| Formula | Symmetry | System | Functional | Energy cost of swapping two nearby atoms [eV] |
|---|---|---|---|---|
| PdP3 | #204 | P/Pd site exchange, charge: 0 | ML-DFT-r2SCAN | 2.15 |
| NiCo2As | #62 | Co/Ni site exchange, charge: 0 | ML-DFT-r2SCAN | 0.18 |
| YPdGa | Pnma | Ga and Pd on each other's sites, charge: 0 | ML-DFT-r2SCAN | 0.72 |
| Ba4B2Te2S5 | #127 | Ba/B site exchange, charge: 0 | ML-r2SCAN+rVV10 | 4.84 |
| YGa | Cmcm | Ga and Y on each other's sites, charge: 0 | ML-DFT-r2SCAN | 4.84 |
| La2IrAgGa | P21/m | Ag and Ir on each other's sites, charge: 0 | ML-DFT-r2SCAN | 0.30 |
| RbMnO2 | #122 | Rb/Mn site exchange, charge: 0 | ML-r2SCAN+U | 3.39 |
| Ga2AlSb3 | I-4m2 | Al and Ga on each other's sites, charge: 0 | ML-r2SCAN+rVV10 | 0.01 |